ML estimates for real and hypothetical materials

film of crystalline Zr3ScN4 on amorphous ZrO2
functional: ML-r2SCAN meta-GGA
remark: a learned potential made the glass
unrelaxed work of separation: 2.49 J/m²